Surrogate-model predictions

compound	theory	work of separation W_sep [J m⁻²]
I4/mmm Y2BiO2(001) on Cmc21 MoP2(111)	ML-predicted r²SCAN+rVV10	2.52
P42/mnm MgF2(110) on Pa-3 MgSe2(110)	ML-predicted r²SCAN+rVV10	1.09